Surrogate-model predictions

Q: What does estimated HSE06 give for the Cu_i-Cu_i associate in Ge (remark: shallow levels aren't counted)?
A: The transition level (2+/0) above Ev is 0.66 eV.

Task: estimate the ML-HSE06 result for a vacancy of In next to a vacancy of In in bixbyite In2O3 (Ia-3) (remark: shallow levels aren't counted).
Answer: transition level (-/3-) above Ev 2.29 eV

Task: estimate the ML-estimated HSE06 result for the C_O-Zn_Si associate in low quartz (O2Si) (remark: shallow levels aren't counted).
Answer: donor level (+/0) above Ev 3.46 eV

Q: What does ML-HSE06 give for Ni on Si's site next to interstitial Li in zinc-blende SiGe (F-43m) (an ordered alloy) (remark: shallow levels aren't counted)?
A: The acceptor level (0/-) above Ev is 0.56 eV.

Q: What does ML-estimated HSE06 give for the N_O-O_i associate in monoclinic O2Zr (P21/c) (remark: shallow levels aren't counted)?
A: The transition level (-/3-) above Ev is 2.89 eV.

Task: estimate the ML-predicted HSE06 result for the Mo_Ga-N_i associate in GaN (remark: shallow levels aren't counted).
Answer: donor level (+/0) above Ev 2.13 eV

Q: What does estimated HSE06 give for the S_Si-H_i associate in 4H-CSi (P63mc) (remark: shallow levels aren't counted)?
A: The acceptor level (0/-) above Ev is 2.7 eV.

Task: estimate the surrogate HSE06 result for the S_O-Ta_Al associate in rhombohedral AlLaO3 (remark: shallow levels aren't counted).
Answer: donor level (+/0) above Ev 4.69 eV

Task: estimate the ML-predicted HSE06 result for Zr on Y's site next to interstitial Co in cubic Y2O3 (Ia-3) (remark: shallow levels aren't counted).
Answer: double acceptor level (-/2-) above Ev 5.58 eV

Task: estimate the ML-HSE06 result for Ga on Hf's site next to interstitial O in HfZrO4 (Pc) (an ordered alloy) (remark: shallow levels aren't counted).
Answer: double donor level (2+/+) above Ev 0.65 eV

Q: What does surrogate HSE06 give for Mg on Al's site next to Re on Al's site in zinc-blende AlAs (F-43m) (remark: shallow levels aren't counted)?
A: The acceptor level (0/-) above Ev is 1.34 eV.

Task: estimate the ML-estimated HSE06 result for the La_Hf-P_O associate in monoclinic HfO2 (remark: shallow levels aren't counted).
Answer: transition level (0/2-) above Ev 2.93 eV

Q: What does ML-estimated HSE06 give for the Na_Si-Zr_Si associate in β-N4Si3 (remark: shallow levels aren't counted)?
A: The donor level (+/0) above Ev is 0.46 eV.

Task: estimate the surrogate HSE06 result for the B_Mg-Re_Mg associate in MgO (remark: shallow levels aren't counted).
Answer: donor level (+/0) above Ev 4.82 eV

Q: What does ML-estimated HSE06 give for the Na_Sn-S_O associate in tetragonal OSn (remark: shallow levels aren't counted)?
A: The donor level (+/0) above Ev is 0.31 eV.

Task: estimate the ML-estimated HSE06 result for the As_Sc-Mg_Sc associate in cubic O3Sc2 (remark: shallow levels aren't counted).
Answer: transition level (-/3-) above Ev 4.72 eV

Task: estimate the ML-HSE06 result for the Ca_Ga-Ca_Ga associate in monoclinic GaInO4Zn (P2/m) (atomically ordered alloy) (remark: shallow levels aren't counted).
Answer: double acceptor level (-/2-) above Ev 1.12 eV

Task: estimate the surrogate HSE06 result for the Hf_Al-P_Al associate in AlN (remark: shallow levels aren't counted).
Answer: transition level (3+/+) above Ev 3.05 eV

Q: What does ML-HSE06 give for the Lu_Ga-H_i associate in GaP (remark: shallow levels aren't counted)?
A: The transition level (+/-) above Ev is 1.29 eV.

Task: estimate the ML-predicted HSE06 result for the Ag_Al-Lu_Al associate in theta-Al2O3 (remark: shallow levels aren't counted).
Answer: acceptor level (0/-) above Ev 1.4 eV

Task: estimate the estimated HSE06 result for the Ca_Ge-Se_O associate in argutite (GeO2) (remark: shallow levels aren't counted).
Answer: acceptor level (0/-) above Ev 1.92 eV

Task: estimate the estimated HSE06 result for Cu on Zn's site next to interstitial Cu in wurtzite ZnO (P63mc) (remark: shallow levels aren't counted).
Answer: donor level (+/0) above Ev 1.82 eV

Task: estimate the estimated HSE06 result for the Mg_C-Cl_i associate in cubic C (Fd-3m) (remark: shallow levels aren't counted).
Answer: acceptor level (0/-) above Ev 2.66 eV

Q: What does ML-estimated HSE06 give for the Cu_Si-Na_Hf associate in hafnon (HfO4Si) (remark: shallow levels aren't counted)?
A: The acceptor level (0/-) above Ev is 0.81 eV.